Learned estimates of DFT results for materials that may not exist

Hg3MnZrS6 (space group Imma)
functional: ML-r²SCAN
G-modulus: 17.9 GPa

ErSi on InGaAs2(110)
functional: ML-r²SCAN
interface energy per unit area: -0.30 J m-2

CdMg2S3 (space group P63/mcm)
functional: ML-HSE
electronic dielectric constant: 5.39

NaSnS2 (space group P-1)
functional: ML-r²SCAN
bulk modulus K: 22.1 GPa

InAlN (25% In)/In0.3125Al0.4375Ga0.25N, coherently strained to (0001)-oriented GaN
functional: ML-HSE06 + SOC
remark: this method failed a lab check
conduction band offset (In0.3125Al0.4375Ga0.25N relative to In0.25Al0.75N): -0.48 eV

GeO2 (space group Pbcn), Ge vacancy
functional: ML-r²SCAN with HSE06 band edges
remark: further charges may be stable
(0/+1) defect level above the top of the valence band: 1.45 eV

CaBi2 (0001) (space group P63/mmc)
functional: ML-r²SCAN+rVV10
E_vac − EF: 3.73 eV

LaInO3/Ba0.5Sr0.5Zr0.75Sn0.25O3, coherently strained to (001)-oriented Ba0.5Pb0.5Hf0.75Sn0.25O3
functional: an ML model of a dielectric-dependent hybrid + SOC
remark: this method failed a lab check
conduction band offset (Ba0.5Sr0.5Zr0.75Sn0.25O3 relative to LaInO3): 0.57 eV

Zn2WO5 (space group C2/m), (100) surface, from the bulk band edges
functional: ML-HSE
VBM depth below vacuum: 7.72 eV

CoZr4 (space group I4/m)
functional: ML-PBEsol + SOC
bulk resistivity at room temperature: 61 uOhm cm

YMn2B3TeO11 (space group P-1)
functional: ML-r²SCAN+U
effective mass of electrons: 1.85 mₑ

RhBa3KS6 (space group R-3c)
functional: ML-HSE
predicted bandgap energy: 0.64 eV

HfSi on GaN(000-1)
functional: ML-r²SCAN
interface energy per unit area: 0.47 J m-2

NiAl6HfO12 (space group R-3), (3-2-12) surface
functional: ML-r²SCAN
γ_surf: 1.69 J m-2

Hf2InN (space group P63/mmc), (10-10) surface
functional: ML-RPBE
ΔE_C (RPBE): 2.37 eV

Bi3Au5ReSb9 (10-12) (space group P-3)
functional: ML-r²SCAN
E_vac − EF: 4.45 eV

silver metaborate (AgBO2) (space group P2/m), interchange of one Ag atom and one B atom, charge: 0
functional: ML-r²SCAN
ΔE for site exchange of a nearby atom pair: 4.09 eV

F-43m YNiSb(100) on P-62m TaN(11-20)
functional: ML-r²SCAN+rVV10
remark: this method failed a lab check
interface separation energy: 2.16 J m-2

VAgSe3 (space group Cmcm), neutral Ag vacancy defect, Ag-rich conditions
functional: ML-r²SCAN
defect formation energy: 0.38 eV

Ag2GaTe3 (space group Imm2)
functional: ML-HSE
predicted bandgap energy: 0.00 eV

AlRhAu4Sc2 (11-20) (space group P-3m1)
functional: ML-r²SCAN
E_vac − EF: 4.38 eV

Sn2Mn6CN (space group P213)
functional: ML-r²SCAN
ΔHf: -0.15 eV atom⁻¹

BiCr3B4O12 (space group R32)
functional: ML-r²SCAN+U and HSE06
static relative permittivity: 12.3

GeSnTe3 (space group R-3)
functional: ML-r²SCAN+rVV10
ΔHf: -0.10 eV atom⁻¹